Rough figures, taken from calculations and perturbed at random

Calculations on Al on the Si site next to a vacant Si site in β-SiC with approximate HSE06 (remark: Al_Si–v_Si can rearrange into a lower defect; v_Si can rearrange into a lower defect) yield an energy gain upon Al_Si(-1) + v_Si(-1) → Al_Si–v_Si(-2) of -0.09 eV.

With approximate HSE06, we obtain for the N_Si substitutional defect immediately neighbouring Pt substituting for Si in Si-I (remark: N_Si–Pt_Si(-1) has rearranged away from the named sites) a complex binding energy, N_Si(0) + Pt_Si(-1) → N_Si–Pt_Si(-1) of 2.03 eV.

Calculations on N substituting for O directly beside a vacant O site in quartz (SiO2) (P3221) with approximate HSE06 (remark: N_O–v_O(0) has rearranged away from the named sites) yield a charge-neutral pair binding energy of 1.79 eV.